Surrogate-model predictions

According to estimated DFT-HSE06, the complex formed by a Ta dopant on a Hf site and Fe at an interstitial site (Ta_Hf–Fe_i) in monoclinic HfO2 has a binding energy of the complex (Ta_Hf (q = -1) + Fe_i (q = 0) ⇌ (Ta_Hf-Fe_i) (q = -1), positive if bound) of 0.48 eV.
According to surrogate DFT-HSE06, Sc on Si's site next to interstitial O in 4H-SiC [P63mc] (remark: shallow levels aren't counted) has a charge-state transition level (+1/0) referenced to the VBM of 0.54 eV.